Compound & Symmetry & Method & Remark & Result \\
\hline
amorphous Ta57B29Hf14 oxide & - & ML-r2SCAN+rVV10 & a learned potential made the glass & modulus of elasticity 83 GPa \\
Cu28HgZn7P14 & No. 148 & ML-HSE06 & - & enthalpy of formation -0.1 eV/atom \\
thallium(0001) on potassium bromide (110) & - & ML-r2SCAN+rVV10 with HSE06 band edges & - & n-type Schottky barrier 2.1 eV \\
2L-Na2Pt(OH)6 & - & ML-r2SCAN+rVV10 & this method failed a lab check & work of separation 0.62 J/m^2 \\
monolayer GaSe on Ru(11-20) & - & ML-r2SCAN+rVV10 with HSE06 band edges & this method failed a lab check & n-type Schottky barrier 1.0 eV \\
(1 0 1)-oriented CuScTi9O20 surface & No. 12 & ML-r2SCAN & - & E_vac − E_VBM 5.3 eV \\
bilayer NiI2O6 & - & ML-r2SCAN+rVV10 & this method failed a lab check & work of separation 0.75 J/m^2 \\
Pnma platinum monogermanide (001)/Fddd titanium disilicide (111) stack, lattice match 2 & - & ML-r2SCAN+rVV10 & this method failed a lab check & work of separation 2.1 J/m^2 \\